Predictions of a model fitted to DFT for possibly hypothetical materials (not simulated directly).

- Ti2AgLaO6 [R3, #146]: ML-HSE high-frequency relative permittivity 5.34
- VO5P [Cmcm, #63]: ML-PBE0 high-frequency relative permittivity 3.81
- Ba3Te2VO8 [P-1, #2]: ML-HSE high-frequency relative permittivity 3.89
- CsAsBrF3 [P-1, #2]: ML-r²SCAN high-frequency relative permittivity 2.58
- Ba2TaTiCr5O14 [P2]: ML-HSE high-frequency relative permittivity 4.37
- Sc2SrBaSe5 [Cmce, #64]: ML-r2SCAN and r2SCAN+rVV10 high-frequency relative permittivity 6.85
- Mg4MnS5 [P3m1]: ML-HSE high-frequency relative permittivity 3.99
- SnPdF6 [R-3, #148]: ML-HSE high-frequency relative permittivity 2.44
- ordered LaGa0.5Al0.5O3 [P2_1/c, #14]: ML-r²SCAN high-frequency relative permittivity 4.51
- Sr8Ga3BIr4O24 [P1, #1]: ML-HSE high-frequency relative permittivity 6.69
- WCrCa2O6 [P-1, #2]: ML-PBEsol+U high-frequency relative permittivity 6.24
- W4V2Mg4Se6O33 [P-3m1, #164]: ML-r2SCANh high-frequency relative permittivity 3.65
- V2O9S2 [P2_1/c, #14]: ML-r²SCAN high-frequency dielectric constant ε∞ (r2SCAN) 3.95
- ordered Sr1.5Ca0.5LiTaO6 [P1, #1]: ML-r²SCAN high-frequency relative permittivity 3.87
- Co3Pr3GeSbPO14 [P-1, #2]: ML-r2SCAN+U and HSE06 high-frequency relative permittivity 3.84
- Al8Ag7KO16 [P1, #1]: ML-r²SCAN high-frequency relative permittivity 3.69
- Sr2LaTaO6 [Pc]: ML-r²SCAN high-frequency relative permittivity 4.04
- ThNI [P4/nmm]: ML-HSE high-frequency relative permittivity 5.60
- MgGeV2O8 [P32]: ML-HSE high-frequency relative permittivity 3.29
- Bi2TmO4Cl [I4_1/amd, #141]: ML-r²SCAN high-frequency relative permittivity 5.09
- ScKO2 [R-3c, #167]: ML-HSE high-frequency relative permittivity 3.44
- Ni3SiTe2F6 [C2, #5]: ML-HSE high-frequency relative permittivity 4.51
- SrBa2B6O12 [R-3, #148]: ML-r²SCAN high-frequency relative permittivity 2.69
- C11H24N2O4 [P1]: ML-HSE06, on the structure from r2SCAN electronic contribution to the relative permittivity at the HSE06 level 2.31
- Pb2Sn3Br20 [Pc, #7]: ML-HSE high-frequency relative permittivity 3.86
- In2FeLi3O6 [C2/m, #12]: ML-HSE high-frequency relative permittivity 3.93
- Rb2NaAs3F18 [R-3]: ML-r²SCAN high-frequency dielectric constant ε∞ (r2SCAN) 1.91
- Ba2Be4Si2AgGe2P9 [I-4, #82]: ML-r²SCAN high-frequency dielectric constant ε∞ (r2SCAN) 11.2
- CsGdMo2O8 [Imm2]: ML-HSE high-frequency relative permittivity 3.25
- RbBaTiTaO6 [P63/mmc]: ML-r²SCAN high-frequency relative permittivity 4.83
- ZrMn3Ba4O12 [R-3m, #166]: ML-r2SCAN+U and HSE06 high-frequency relative permittivity 4.96
- MnLaSrBaSiHF4 [R3m, #160]: ML-HSE high-frequency relative permittivity 5.80